formula	functional	unrelaxed separation energy per unit area [J/m2]
monolayer GaSe on Ta2Se	ML-r2SCAN+rVV10	0.28
monolayer PdSe2 on Ru(10-10)	ML-r2SCAN+rVV10	4.60
monolayer WSi2N4 in contact with NbN(100)	ML-r2SCAN+rVV10	0.57
monolayer Bi2Se3 in contact with Ir(100)	ML-r2SCAN+rVV10	3.34
monolayer α-In2Se3 (tetrahedral In down) in contact with Al(110)	ML-r2SCAN+rVV10	0.71
monolayer GaSe in contact with Ag(111)	ML-r2SCAN+rVV10	0.50
monolayer phosphorene on Fe(110)	ML-r2SCAN+rVV10	3.87
monolayer MoTe2 on NbS2	ML-r2SCAN+rVV10	0.37
monolayer Sb2Te3 in contact with NiSi2(111)	ML-r2SCAN+rVV10	0.59
monolayer GaS in contact with Bi(01-12)	ML-r2SCAN+rVV10	0.27
monolayer WSe2 in contact with Ti2CCl2	ML-r2SCAN+rVV10	0.29
monolayer Sb2Te3 in contact with NiAl(110)	ML-r2SCAN+rVV10	1.02